In place of calculations or measurements, all entries below give a machine-learned model's estimate of what the named method would yield. Some random noise has been added.

The surrogate hybrid DFT (HSE06) value of the association energy (energy cost of separating the pair) for neutral pair from neutral constituents for the cadmium–titanium complex (Cd_Hf–Tiᵢ) in ordered Hf₀.₅Zr₀.₅O₂ (Pc, ordered alloy) is 6.33 eV.
Q: What is the surrogate hybrid DFT (HSE06) complex binding energy (neutral defects, positive = bound) for the ($\mathrm{Sc_{i}}$ + $\mathrm{La_{Si}}$) complex in β-Si$_3$N$_4$? A: 5.5 eV.
System: the antimony-tin pair (SbO–SnSc) in cubic scandia (Ia-3); functional: surrogate hybrid DFT (HSE06); binding energy (positive if they attract) (between neutral defects): 2.7 eV.
[surrogate hybrid DFT (HSE06)] The binding energy (positive if they attract) (between neutral defects) for the (Bi_S + Ba_W) complex in 2H-tungsten disulfide (P6_3/mmc) is about 0.5 eV.
Based on surrogate hybrid DFT (HSE06), the binding energy (positive if they attract) (between neutral defects) for a vacancy of O next to interstitial Cr in InGaZnO4 (P2/m, an ordered alloy) is estimated at 1.0 eV.
What does surrogate hybrid DFT (HSE06) give for the E$_{b}$ for neutral pair from neutral constituents (positive if bound) of the Ni–Ge complex (Ni$_{\mathrm{Al}}$–Ge$_{\mathrm{Al}}$) in AlAs? 0.54 eV.
We consider As on O's site next to Bi on O's site in hexagonal La2O3 (P-3m1), for which the surrogate hybrid DFT (HSE06) Eb for neutral pair from neutral constituents (positive if bound) is 0.84 eV.
For the pair stabilization energy (energy saved by combining two neutral defects into a neutral complex) for rhenium substituting for Te as a nearest neighbour of an extra gold atom on the monolayer in ML MoTe2, the surrogate hybrid DFT (HSE06) value is 2.4 eV.
Within the surrogate hybrid DFT (HSE06) approximation, the Eb for neutral defects (positive = bound) for Be on Mo's site next to C on Mo's site in 2H-MoS2 (P63/mmc) takes the value 0.9 eV.
Property: binding energy (positive if they attract) (between neutral defects); system: a Li_N-H_O pair in sinoite (disilicon dinitride oxide); surrogate hybrid DFT (HSE06) value: about 0.4 eV.
With the surrogate hybrid DFT (HSE06) functional, the complex binding energy (neutral pair from neutral constituents, > 0 is attractive) for a vacancy–P defect pair ($\mathrm{V_{Cu}}$–$\mathrm{P_{O}}$) in red copper oxide (Cu$_2$O) (Pn$\bar{3}$m) works out to 0.4 eV.
Surrogate hybrid DFT (HSE06) | the complex formed by the palladium interstitial and the scandium interstitial in zircon (ZrSiO$_{4}$) | pair binding energy (energy released on pairing) for neutral pair from neutral constituents | about 1.35 eV
We report the surrogate hybrid DFT (HSE06) E_bind (neutral defects, isolated defects minus complex) for the Co–C complex (Co_i–C_i) in zinc-blende boron arsenide as 1.5 eV.
In this work, the pair dissociation energy (energy needed to split the neutral pair into isolated neutral defects) for an added chlorine atom on top of the layer paired with an extra chlorine atom on the monolayer at nearest-neighbour distance in ML MoTe2 at the surrogate hybrid DFT (HSE06) level is about 0.4 eV.
